Compound	Space group	System	Method	Surface energy σ [J/m2]
TiAlNi2Ge3B4	P-4m2	(101) surface	ML-r2SCAN	1.5